Zn(0001) with a Na(110) overlayer, fit 2 by ML-r²SCAN+rVV10 (remark: this method failed a lab check) -> work of separation 0.9 J/m²